Estimates, from a fitted model

ZrV0.97SiCr0.03 has an ML-estimated bulk modulus of approximately 147 GPa.
The ML-estimated bulk modulus of NiMgSb, for what it's worth, is 93 GPa.
The ML-estimated bulk modulus B of Fe3PdN is 187 GPa (room temperature).